Q: What does ML-r2SCAN give for monoclinic HfPt9 (C2/m, #12)?
A: The plasma frequency is 4.49 eV.

Task: estimate the ML-r2SCAN result for orthorhombic ZrMgIn2 (Cmcm, #63).
Answer: plasma frequency 3.47 eV

Task: estimate the ML-r2SCAN result for orthorhombic Ca8Ga9Sn3Pt4 (Cmc21, #36).
Answer: plasma frequency 2.88 eV

Task: estimate the ML-r2SCAN result for trigonal Mg8Al5In35Ga7Rh (P3m1, #156).
Answer: plasma frequency 4.47 eV

Q: What does ML-r2SCAN give for tetragonal Hf2Rh2In (P4/mbm, #127)?
A: The plasma frequency is 3.86 eV.

Task: estimate the ML-r2SCAN result for hexagonal SrCdGe (P-62m, #189).
Answer: plasma frequency 0.91 eV

Task: estimate the ML-r2SCAN result for monoclinic Sr3Ca7Pd4 (C2/m, #12).
Answer: plasma frequency 2.38 eV

Q: What does ML-r2SCAN give for monoclinic Sr6Ti2Cd2Ga9Cu7 (C2, #5)?
A: The plasma frequency is 2.44 eV.